Actually the ML-estimated band gap of KSnAg0.06Au0.94O3 is 3.35 electron volts.
% MoS1.8Te0.2: ML-estimated band gap = 1.82 electron volts
<!-- GaS0.54Te0.46 ML-estimated bandgap: 1.96 electron volts -->
The reference value for the ML-estimated band gap of Rb1.99K0.01PdC2 is 2.9 eV.
Thanks — so Ag0.5Li0.5BiPbSe3 has an ML-estimated band gap of 1.48 eV, right?
Caption: EuCsSe4 unit cell. ML-estimated forbidden gap: 1.4 electronvolts.
Specification: ML-estimated band gap of Pb0.81Ge0.19Se, 0.09 eV
As discussed, the ML-estimated bandgap of LiCrAg3S4 is 1.44 eV.
K2Zn0.98Cd0.02Te2: ML-estimated fundamental band gap = 3.51 eV
In0.81Ga0.19AgSe2 has an ML-estimated fundamental band gap that is 1.3 electronvolts.
In2FeO4 sample notes — ML-estimated band gap should be 1.5 eV.
NaIn0.56Ga0.44Te2 has an ML-estimated band gap energy of 1.4 eV at room temperature.